Machine-learning estimates, not calculations

ruthenium(0001) on LaRu2(100); ML-predicted r2SCAN+rVV10; work of separation per unit area 3.89 J/m^2
magnesium aluminate (100) on niobium iron antimonide (100); ML-predicted r2SCAN+rVV10; work of separation per unit area 2.1 J/m^2
molybdenum disilicide (110) on titanium dioxide (112) (I4_1/amd); ML-predicted r2SCAN+rVV10 (remark: this method failed a lab check: work of separation); work of separation per unit area 1.01 J/m^2
rhenium(10-10) on hafnium dihydride (101); ML-predicted r2SCAN+rVV10; work of separation per unit area 3.93 J/m^2
nickel monosilicide (001) on TmAu(111); ML-predicted r2SCAN+rVV10; work of separation per unit area 3.04 J/m^2
YNi2(100) on copper niobium sulfide (100); ML-predicted r2SCAN+rVV10 (remark: this method failed a lab check: work of separation); work of separation per unit area 1.93 J/m^2
Pm-3m TmTl(111) on R3m Sb2TeSe2(0001); ML-predicted r2SCAN+rVV10 (remark: this method failed a lab check: work of separation); work of separation per unit area 1.76 J/m^2
palladium sulfide (101) on silver iodide (110); ML-predicted r2SCAN+rVV10; work of separation per unit area 1.03 J/m^2
ruthenium(10-11) on Cu3Au(111); ML-predicted r2SCAN+rVV10; work of separation per unit area 3.82 J/m^2
titanium disulfide (0001) on chromium germanium telluride (0001); ML-predicted r2SCAN+rVV10; work of separation per unit area 0.31 J/m^2
yttrium phosphide (100) on strontium molybdate (001); ML-predicted r2SCAN+rVV10 (remark: this method failed a lab check: work of separation); work of separation per unit area 1.08 J/m^2
Pt(111) on Si-ended W5Si3(110) (W5Si3 structure); ML-predicted r2SCAN+rVV10 (remark: this method has passed no lab check, and failed one on pairs that react); interface separation energy 4.28 J/m^2
perovskite calcium stannate (100) on silicon(100); ML-predicted r2SCAN+rVV10; work of separation per unit area 2.33 J/m^2
barium stannate (110) on rubidium telluride (110); ML-predicted r2SCAN+rVV10; work of separation per unit area 0.89 J/m^2
thallium(10-10) on zirconium monogermanide (010); ML-predicted r2SCAN+rVV10; work of separation per unit area 1.37 J/m^2
silver bromide (111) on germanium(111); ML-predicted r2SCAN+rVV10; work of separation per unit area 0.83 J/m^2